ML-HSE gives triclinic Cr₂B₉P₁₃ in No. 1 an estimated bandgap energy of 0.6 eV.

ML-r²SCAN+rVV10 with HSE06 band edges gives a Zn antisite on the Te site (Zn_Te) in cubic ZnMn₃Te₄ in No. 215 (in the growth that favours it most) (remark: further charges may be stable) a formation energy with the Fermi level at midgap of 3.2 eV.

ML-GGA-PBEsol predicts that monoclinic MnPaSr₃Ge₂N in No. 10 has an intrinsic resistivity at 300 K of 122 micro-ohm cm.

ML-r²SCAN gives amorphous Co71Si22P7 (remark: a learned potential made the glass) a formation energy per atom of -0.2 eV per atom.